1. PbF₂(110) with an Al(001) overlayer: ML-r²SCAN+rVV10 with HSE06 band edges electron barrier 1.85 eV
2. ZnAl₂O₄(001) with a CuAu(101) overlayer: ML-r²SCAN+rVV10 with HSE06 band edges electron barrier 2.82 eV
3. LiTaO₃(10−10) with a Pb(111) overlayer: ML-r²SCAN+rVV10 with HSE06 band edges electron barrier 1.11 eV
4. LaInO₃(001) with an Al₃Sc(111) overlayer: ML-r²SCAN+rVV10 with HSE06 band edges electron barrier 0.94 eV
5. α-cristobalite-structured SiO₂(111) with an Os(0001) overlayer: ML-r²SCAN+rVV10 with HSE06 band edges electron barrier 4.95 eV
6. BaO(001) with a W(110) overlayer: ML-r²SCAN+rVV10 with HSE06 band edges electron barrier 0.45 eV
7. SnO₂(110) with a Pd(111) overlayer: ML-r²SCAN+rVV10 with HSE06 band edges electron barrier 0.22 eV
8. YPO₄(100) with a Re(0001) overlayer: ML-r²SCAN+rVV10 with HSE06 band edges electron barrier 3.59 eV
9. LiYF₄(112) with a Re(0001) overlayer: ML-r²SCAN+rVV10 with HSE06 band edges electron barrier 4.15 eV
10. CuAlO₂(01−12) with a CuAu(101) overlayer: ML-r²SCAN+rVV10 with HSE06 band edges electron barrier 1.82 eV
11. MgWO₄(010) with an Ag(111) overlayer: ML-r²SCAN+rVV10 with HSE06 band edges electron barrier 0.97 eV
12. BeAl₂O₄(101) with a Ni(001) overlayer: ML-r²SCAN+rVV10 with HSE06 band edges electron barrier 4.55 eV
13. LaScO₃(001) with a Ca(111) overlayer: ML-r²SCAN+rVV10 with HSE06 band edges electron barrier 1.29 eV
14. Y₂O₃(110) with a Tl(0001) overlayer: ML-r²SCAN+rVV10 with HSE06 band edges electron barrier 2.30 eV
15. diamond-structured C(110) with a Ga(010) overlayer: ML-r²SCAN+rVV10 with HSE06 band edges electron barrier 4.10 eV
16. KBr(110) with a Ni(111) overlayer: ML-r²SCAN+rVV10 with HSE06 band edges electron barrier 2.10 eV
17. brookite-structured TiO₂(001) with a Pt₃Sn(111) overlayer: ML-r²SCAN+rVV10 with HSE06 band edges electron barrier 0.87 eV
18. KCl(110) with a Ba(110) overlayer: ML-r²SCAN+rVV10 with HSE06 band edges electron barrier 0.78 eV
19. LiCl(001) with a Ba(110) overlayer: ML-r²SCAN+rVV10 with HSE06 band edges electron barrier 1.78 eV
20. LiCl(001) with a Ga(010) overlayer: ML-r²SCAN+rVV10 with HSE06 band edges electron barrier 4.37 eV
21. La₂SiO₅(100) with an Au(001) overlayer: ML-r²SCAN+rVV10 with HSE06 band edges electron barrier 3.62 eV
22. Ta₂O₅(110) with a Pd(001) overlayer: ML-r²SCAN+rVV10 with HSE06 band edges electron barrier 2.34 eV
23. BaO-terminated BaSnO₃(001) with an Ir(001) overlayer: ML-r²SCAN+rVV10 with HSE06 band edges electron barrier -0.04 eV
24. PbO(001) with a Cu(001) overlayer: ML-r²SCAN+rVV10 with HSE06 band edges electron barrier 0.65 eV